P21/m TiS3(10-1) on C2/c ZrMo2O8(001); ML-r2SCAN+rVV10; interface dipole -0.12 eV
Sc10B5Se2S3 (P-3m1); ML-r²SCAN (remark: probably metallic, and in good metals electrons carry most of the heat); amorphous limit of the lattice thermal conductivity 1.45 W m-1 K-1
Nd₄AlVO₁₀ (C222, No. 21); ML-r2SCAN+U; heat capacity per unit mass at constant volume and 298 K 0.387 J/g·K
KPaOSe₂ (P2₁/m, No. 11); ML-r2SCAN+rVV10; largest phonon DOS gap 256 1/cm
Ho2HgSe4 (Pnma); ML-r2SCAN shifted to the HSE06 gap; E_onset (direct absorption, α = 10/μm) 2.94 eV
AgIn₃S₅ (C2/m, No. 12); ML-r²SCAN; ΣI_IR 3821 km/mol
In3Al2N5 (Cmc21), Mn on In's site; ML-r2SCAN with HSE06 band edges (remark: further charges may be stable); E_CBM - E(+1/0) 1.25 eV
CrV₃O₁₀ (P4̄m2, No. 115); ML-r2SCAN+U; net magnetization 0.034 μB per atom